Estimates, from a fitted model

Table. ML-estimated highest phonon frequency [cm⁻¹].
Mg2SiBi4Se10, 372
GaNa3O3, 670
InNiO3 [P6_3cm], 626
Pb0.8Sr0.2Se, 99.9
Sn2TiTe4, 201
Gd5P4, 284
YbGa3(BO3)4, 1339
NaGeNO, 885